ML-r2SCAN + SOC predicts that triclinic In4Sn3S12 (space group #2) has a conduction spin splitting of 0.0 meV.